These calculated values have been blurred a little, so none is exact.

For Zn(i) migration in rutile GeO2 (P42/mnm, q = +2), approximate DFT-r2SCAN gives the migration barrier (along [0 0 1]) as about 0.20 eV.
The approximate DFT-r2SCAN result for the migration barrier (in all three dimensions) of Ru(i) migration in zinc-blende ZnSe (F-43m, q = 0, unpaired electrons: 2) is 0.48 eV.
Our approximate DFT-r2SCAN estimate of the migration barrier (within the (0 0 1) plane) for Ar(i) migration in wurtzite ZnO (P63mc, q = 0) is about 0.87 eV.
With the approximate DFT-r2SCAN functional, the migration barrier (within the (0 0 1) plane) for Si(i) migration in bulk 2H-WSe2 (P63/mmc, q = 0) works out to about 1.16 eV.
Note that the approximate DFT-r2SCAN migration barrier (within the (0 0 1) plane) for vacancy-mediated scandium diffusion on the yttrium sublattice in rhombohedral YOF (R-3m, q = -3) is 3.47 eV.
Approximate DFT-HSE06 puts the migration barrier (along [0 0 1]) for Mn migration by the interstitial mechanism in ZrSiO4 (I41/amd, zircon-type, charge 0, unpaired electrons: 3) at about 0.82 eV.
The approximate DFT-r2SCAN functional places the migration barrier (along [0 1 0]) for vacancy-mediated calcium diffusion on the gallium sublattice in β-Ga2O3 (C2/m, q = -4) (remark: The guest and the vacancy have formal charges of one sign, so they may repel, and be kept together only by the definition; In r2SCAN a form with the empty site further from the guest, or the host further rearranged, lies up to 0.5 eV below the lowest compact form; The r2SCAN search in 90 sites also met a path whose top is at only about 1.8 eV) at 2.4 eV.
